Compound, Symmetry, System, Functional, Remark, Result
Sr3In2Ga9, Immm, (010) surface, ML-r2SCAN, -, electron work function 3.70 eV
Si0.48B0.37Zr0.15O1.81 glass, -, -, ML-r2SCAN+rVV10, a learned potential made the glass, Young's modulus 51.1 GPa
CrMnCoGe, F-43m, (211) surface plane, ML-r2SCAN, -, surface energy γ 2.01 J m⁻²
NbMn3, P3m1, -, ML-r2SCAN, -, ΔEf 0.00 eV per atom
Hf2SbF8, C2/m, -, ML-HSE06, -, estimated VBM–CBM gap 0.06 eV
Ag2FeGeSe4, I-4, -, ML-r2SCAN, without LO-TO splitting, top zone-centre optical mode 255 1/cm
amorphous Sb95Bi5 oxide, -, -, ML-r2SCAN+rVV10, a learned potential made the glass, ρ 5.86 g/cm3
monoclinic zirconium trisulfide (001) deposited on orthorhombic YCuS2(001), -, -, ML-r2SCAN+rVV10 with HSE06 band edges, -, valence band offset ΔEv (positive if lower in the substrate) -0.69 eV
zinc oxide (000-1)–Pd2Ga interface, -, -, ML-r2SCAN with HSE06 band edges, this method failed a lab check, electron Schottky barrier 0.40 eV
orthorhombic CsCuO(010)/orthorhombic Ba2ZnBi2(010), -, -, ML-r2SCAN+rVV10, this method failed a lab check, interface separation energy 0.41 J m⁻²
CuCdAlTe3, Cm, "H interstitial, growth conditions most conducive to defect formation", ML-r2SCAN+rVV10 with HSE06 band edges, further charges may be stable, defect formation energy E^f for a mid-gap Fermi level 1.35 eV
LaPt2Sn2, P2_1/m, (001) surface plane, ML-r2SCAN, -, surface energy γ 1.10 J m⁻²
ZrIr3 on CdSe(10-10), -, -, ML-r2SCAN, -, interfacial energy 0.77 J m⁻²
ordered Mg0.25Cd0.75Se, P-43m, substitutional Al on the Mg site, ML-r2SCAN+rVV10 with HSE06 band edges, further charges may be stable, donor level (+/0) above Ev 2.03 eV
Sn0.63Ga0.23Al0.14O1.81 glass, -, -, ML-r2SCAN+rVV10, a learned potential made the glass, formation energy E_f -1.97 eV per atom
Rh, -, single sulfur impurity atom, ML-r2SCAN, -, ΔH_sol (elemental solute reference) 1.07 eV
amorphous Ti0.9Ba0.1O2 on 4H-SiC, -, -, ML-r2SCAN with hybrid band edges, a learned potential made the glass; this method failed a lab check, conduction band offset (insulator relative to the semiconductor) -0.33 eV
hexagonal manganese arsenide (10-10)/orthorhombic red lead (110), -, -, ML-r2SCAN+rVV10, this method failed a lab check, interface separation energy 0.76 J m⁻²
H10AuC9Cl2O4, C2, -, ML-HSE06, -, estimated VBM–CBM gap 2.23 eV
amorphous Y0.6Zr0.4O1.7 gate dielectric on single-layer tungsten disulfide, -, -, ML-r2SCAN with hybrid band edges, a learned potential made the glass; this method failed a lab check, conduction band offset (insulator relative to the semiconductor) 2.73 eV
"SiO2/HfO2 (amorphous, oxide dipole layer with Rb/Sc = 75/25)", -, -, ML-r2SCAN, a learned potential made the glass; this method failed a lab check; the HfO2 is largely crystalline, threshold-voltage change (ΔVTH) -1.669 V
Ni2Sn3O8, C2/m, -, ML-r2SCANh, -, clamped-ion dielectric permittivity ε(∞) 3.85
Mo2W2O9, Cmc2_1, -, ML-r2SCAN+U, -, bulk modulus 178 GPa
Rb3ZnSbN2, Pmma, -, "ML-HSE06 with spin-orbit coupling where it matters, averaged at 300 K, over all directions", -, average hole effective mass (HSE06) 1.18 m0
MgCd2Se3, Cc, T = 300 K, ML-r2SCAN, -, isotopically pure lattice thermal conductivity 4.3 W/(m·K)
Au(111) on Li3PO4(010) (lithiophosphate structure), -, -, ML-r2SCAN+rVV10 with HSE06 band edges, -, electron Schottky barrier 5.16 eV
K2Sn(AsO4)2, P-3, vacant O site, ML-HSE06, further charges may be stable, donor level (+/0) above Ev 1.76 eV
LaYSeO2, R3, -, ML-r2SCAN, without LO-TO splitting, top zone-centre optical mode 481 1/cm
Ga4GeSb2Se, I-4, -, ML-r2SCAN+rVV10, -, hole effective mass mh* 0.34 m0
Li2NiO2, Cmc2_1, -, ML-HSE06, -, estimated VBM–CBM gap 3.92 eV
"Hg0.25Mg0.75Se0.6875Te0.3125/Mg0.75Cd0.25Se heterojunction, strained to AlAs0.5625Sb0.4375 (110)", -, -, ML-HSE06+SOC, this method failed a lab check, valence band offset ΔEv (positive if lower in the second layer) 0.86 eV
"Zn0.3125Hg0.6875Te/cadmium telluride heterojunction, strained to Cd0.0625Mg0.9375Te (001)", -, -, ML-HSE06+SOC, this method failed a lab check, valence band offset ΔEv (positive if lower in the second layer) 0.34 eV